AsCa₁₆O₄₈Sn₁₅ (space group P1̄) was studied in ML-r²SCAN, where its elastic modulus equals 217 GPa. rhombohedral Bi₃Se₄(0001) deposited on cubic Ge(100) was studied in ML-r²SCAN+rVV10, where its shortest interatomic distance across the interface equals 2.52 Å. Within ML-r²SCAN, NaCaP3O9 (space group P-1) is found to have a predicted ∂E_g/∂(ln V) of -3.43 eV. Within ML-r²SCAN, AlCuP₂Pt₁₁Y (space group P6̄2m) is found to have a L* (CIELAB colour) of 80.2. gadolinium oxychloride (space group C2/m) was studied in ML-r²SCAN+rVV10, where its vibrational free energy F_vib at T = 1000 K equals -328 meV atom⁻¹. Within ML-r²SCAN+rVV10, orthorhombic Nb₃B₄(001) deposited on C15 NdMg₂(111), lattice match 2 is found to have a CPD of 0.80 eV. Within ML-r²SCAN, Ag₂NbO₃ (space group Immm) is found to have a K/G of 3.72. cubic InSb(110) on a rhombohedral SbI₃(011̄2) substrate was studied in ML-r²SCAN+rVV10 with HSE06 band edges, where its band offset CBM(InSb) − CBM(SbI₃) equals -0.62 eV.